A fitted model's guesses (not first-principles results)

We ran ML-r2SCAN on RuCo2PtN (P4/mmm, tetragonal) and found that its Debye temperature is 453 K.
We ran ML-r2SCAN on PdAg6F12 (P1, triclinic) and found that its Debye temperature is 190 K.
We ran ML-r2SCAN on Al2Rh4Sn3Sb (Cm) and found that its Debye temperature is 329 K.
When K2Cr3O8 (P4bm) is calculated with ML-r2SCAN+U, the Debye temperature is 341 K.
When ordered SrTi0.5Zr1.5Sb2 (P-4m2, tetragonal) is calculated with ML-r2SCAN, the Debye temperature is 256 K.
We ran ML-r2SCAN on K5Cu6TeO10 (Aem2, orthorhombic) and found that its Debye temperature is 288 K.
We ran ML-r2SCAN on MgPd6Sb (P4/mmm, tetragonal) and found that its Debye temperature is 287 K.
We ran ML-r2SCAN on Ba2SeAl7 (P4mm, tetragonal) and found that its Debye temperature is 355 K.
We ran ML-r2SCAN+rVV10 on HgBe4Se5 (P3m1, trigonal) and found that its Debye temperature is 327 K.
When InTi2Ni3 (P4/mmm, tetragonal) is calculated with ML-r2SCAN, the Debye temperature is 375 K.
When Sr2ZrPd6 (P6/mmm, hexagonal) is calculated with ML-r2SCAN, the Debye temperature is 238 K.
When CsCu3O2 (C2, monoclinic) is calculated with ML-r2SCAN, the Debye temperature is 164 K.
We ran ML-r2SCAN on SrGeSe2 (Pm, monoclinic) and found that its Debye temperature is 246 K.
We ran ML-r2SCAN on Y3CuN (Cmcm, orthorhombic) and found that its Debye temperature is 323 K.
When Sc2Mg4RuAg (Amm2) is calculated with ML-r2SCAN, the Debye temperature is 299 K.
We ran ML-r2SCAN on PdLuO2 (R-3m, rhombohedral) and found that its Debye temperature is 290 K.
We ran ML-r2SCAN on SrPt2Ge2 (P4/nmm, tetragonal) and found that its Debye temperature is 203 K.
We ran ML-r2SCAN on SrCo2GeTe (I4mm, tetragonal) and found that its Debye temperature is 287 K.
When ordered Sr1.5Ca1.5Pd2 (Amm2, orthorhombic) is calculated with ML-r2SCAN, the Debye temperature is 215 K.
We ran ML-r2SCAN on PtSrCuO6 (P2/m, monoclinic) and found that its Debye temperature is 339 K.
We ran ML-r2SCAN on Ca3Ga2N4 (P3121) and found that its Debye temperature is 563 K.
When Ag3Sc3CeS8 (R-3m, rhombohedral) is calculated with ML-r2SCAN, the Debye temperature is 234 K.
We ran ML-r2SCAN on ordered Zr0.4Ti0.6GaAs (P3m1, trigonal) and found that its Debye temperature is 377 K.
We ran ML-r2SCAN on CsMg2(BO3)Br2 (R32) and found that its Debye temperature is 245 K.